Estimates, from a fitted model

For each compound: ML-estimated energy of formation [eV atom⁻¹]; ML-estimated linear thermal expansivity [10⁻⁶/K]
NdFe0.94Al0.06O3 = -2.85, 9.6
Ca7Ga6SMoO22 = -2.66, 8.9
Ti8Cl3O10 = -2.92, 13.1
CsAg2BO3 = -1.42, 19.6
CsFeO2 = -1.79, 14.6
ScBr3 = -1.99, 23.6
Br4FeRb = -1.17, 30.0
Cl6K2Ni = -1.42, 38.9
monoclinic YNb3O9 (P2_1/m, no. 11) = -3.12, 7.7
Ca3PBr3 = -2.07, 19.0
Fe3As0.08P1.02 = -0.36, 11.5
Mg2TaGe = -0.23, 12.6
Tm3Yb5O12 = -3.86, 8.0
Li2Mo2O7 = -2.14, 18.7
Ta5As3 = -0.50, 8.2
Na2ZnO2 = -1.64, 19.2
Cs2NaErBr6 = -2.17, 36.2
YMo6Se8 = -0.80, 12.7
K3MgP2HO8 = -2.57, 20.8
Sr0.11La1.89NiO4 = -3.01, 12.8
FePdO2 = -1.14, 7.1
HfBr4 = -1.58, 28.6
ZnSiF6 = -3.20, 22.3
GaSi = -0.01, 10.3
orthorhombic Zr2In3 (Fdd2, no. 43) = -0.46, 12.6
cubic NdGa6 (Pm-3m, no. 221) = -0.37, 16.9
OI6 = -0.14, 40.5
Sr3N2 = -0.70, 15.6
Gd4Ir3 = -0.70, 10.6
CuSn4 = -0.04, 19.5
Yb3O4F = -3.82, 10.5
Rb24N136 = 0.21, 38.1